Predictions of a model fitted to DFT for materials that may not exist:

ML-r2SCAN with HSE06 band edges gives Rh2Sn on Ga2AsSb(110) (remark: this method failed a lab check) an n-type SBH of 0.2 eV.

ML-r2SCAN with HSE06 band edges predicts that HfSn in contact with InGaAs2(110) (remark: this method failed a lab check) has an n-type SBH of -0.2 eV.

ML-r2SCAN with HSE06 band edges predicts that Au2Pb on c-BN(001) (remark: this method failed a lab check) has an n-type SBH of 3.2 eV.

ML-r2SCAN with HSE06 band edges predicts that YZn12 on AlGaAs2(110) (remark: this method failed a lab check) has an n-type SBH of 0.8 eV.